# Surrogate-model predictions for materials that may not exist (not first-principles results)

We ran ML-r²SCAN on the (1-10) surface of LaGa3Si4W3 (P1) and found that its E_ads(H) from r2SCAN is -0.8 eV.
We ran ML-r²SCAN on the (12-30) surface of AlGa7H3F21 (P63/m) and found that its IP is 9.0 eV.
We ran ML-HSE06 + spin-orbit coupling on the CdSe–AlSb heterointerface, pseudomorphic on AlP0.25Sb0.75(001) (remark: this method failed a lab check) and found that its barrier height for electrons going from CdSe to AlSb is 1.2 eV.
When the Ta host with Y solute at T = 450 K is calculated with ML-r²SCAN, the free energy of grain boundary segregation is -1.0 eV.
We ran ML-r2SCAN+rVV10 with HSE06 band edges on LaPd3(100) on top of Sb2Te2Se(0001) (remark: this method failed a lab check) and found that its n-type SBH is -0.1 eV.
We ran ML-HSE06 on a Li-on-Zn substitution in BaZn2As2O8 (P21/c) (remark: further charges may be stable) and found that its (1+/0) thermodynamic transition level above the valence band edge is 0.6 eV.
We ran ML-r2SCAN with HSE06 band edges on antisite Te on the vanadium sublattice in Sr3VTeRu2O14 (P-31c) (remark: further charges may be stable) and found that its (0/1-) thermodynamic transition level above the valence band edge is 1.9 eV.
When the (010) surface of BiNi2Mn (P21/m) is calculated with ML-r2SCAN+rVV10, the work function is 4.3 eV.
We ran ML-r²SCAN on the (0001) surface of Ag3Pd4H3 (R-3m) and found that its work function is 4.8 eV.
When Si0.45Ta0.34Y0.21O2.065 glass is calculated with an ML model of a learned potential, the specific mass is 4.7 g/cm³.
We ran ML-r2SCAN with HSE06 band edges on an O vacancy in SnZnLa2O6 (P21/c) (growth conditions giving the lowest defect formation energy) (remark: further charges may be stable) and found that its energy of defect formation with the Fermi level at the gap centre is 1.3 eV.
We ran ML-r²SCAN on Ga3Ge2Ir2Pt3Se5 (P-6m2) (remark: without LO-TO splitting) and found that its highest-frequency Γ mode without LO–TO splitting is 267 1/cm.
We ran ML-r2SCAN+rVV10 on Hg2Tm2Cs2Se3S3 (P212121) and found that its hole effective mass is 1.4 m_e.
When the (010) surface of Rb3GaSb2 (Ibam) is calculated with ML-r2SCAN+rVV10, the surface energy is 0.2 J/m².
When the (111) surface of BiPt4P (C2/m) is calculated with ML-r²SCAN, the surface energy is 0.8 J/m².
When the (10-10) surface of RhHf6As2 (P-62m) is calculated with ML-r²SCAN, the surface energy is 1.8 J/m².
We ran ML-r²SCAN on RbAlSiO4 (Pc) (remark: without LO-TO splitting) and found that its highest-frequency Γ mode without LO–TO splitting is 1100 1/cm.
When the (110) surface of ordered MgTe0.5Se0.5 (I-42d) (from the bulk band edges) is calculated with ML-HSE06, the IP is 6.5 eV.
When pyrochlore Tl2Ge2O7 is calculated with ML-r²SCAN, the clamped-ion permittivity ε_∞ computed with the r2SCAN functional is 5.7.
When the (10-12) surface of La3In (P63/mmc) is calculated with ML-r²SCAN, the surface energy is 0.8 J/m².
We ran ML-r2SCAN+rVV10 on ScAl3(111) grown on Cs2ZrCl6(110) (remark: this method failed a lab check) and found that its W_sep is 0.3 J/m².
We ran ML-r²SCAN on Ba2Na2In2Cu4Ag5 (Cmc21) and found that its plasma frequency is 3.2 eV.
We ran ML-HSE06 on O3Ge (Pm-3n) and found that its predicted bandgap is 3.1 eV.
We ran ML-r²SCAN on TiSn5Hf6Ca12O36 (C2/m) and found that its incompressibility is 166 GPa.
When HfSi(001) grown on monoclinic Al2O3(100) is calculated with ML-r2SCAN+rVV10 (remark: this method failed a lab check), the W_sep is 0.7 J/m².
We ran ML-r2SCAN with HSE06 band edges on the AlAs(110)–AuGa interface (remark: this method failed a lab check) and found that its n-type SBH is 1.1 eV.
We ran ML-r2SCAN+U on CrMgSF5 (P1) and found that its formation energy is -2.8 eV/atom.
We ran ML-r2SCAN+rVV10 with HSE06 band edges on a Se-on-Br substitution in Nb4CsBr11 (Pmma) (growth conditions giving the lowest defect formation energy) (remark: further charges may be stable) and found that its energy of defect formation with the Fermi level at the gap centre is 0.3 eV.
We ran ML-r2SCAN+rVV10 on the (112) surface of HfSn4O10 (P-1) and found that its IP is 7.6 eV.
We ran ML-r²SCAN on Ba8GeTi7O24 (I4mm) and found that its conduction-band effective mass is 0.8 m_e.
We ran ML-r2SCAN+rVV10 on S and Se on each other's sites in Ge8Se7S (P-1) (charge: 0) and found that its antisite pair formation energy (nearby sites) is 0.0 eV.
We ran ML-r²SCAN on C5Fe70P9Sc16 glass (remark: a learned potential made the glass) and found that its gravimetric density is 6.2 g/cm³.